A fitted model's guesses for possibly hypothetical materials:

Q: What does an ML model of a dielectric-dependent hybrid + spin-orbit coupling give for the NaTaO₃/Ca₀.₅Pb₀.₅Sn₀.₅Ti₀.₅O₃ interface, strained to NaNbO₃ (001) (remark: this method failed a lab check)?
A: The electron barrier from NaTaO₃ into Ca₀.₅Pb₀.₅Sn₀.₅Ti₀.₅O₃ is 0.44 eV.

Q: What does ML-r2SCAN+rVV10 give for amorphous Zn62As38 oxide (remark: a learned potential made the glass)?
A: The E-modulus is 74 GPa.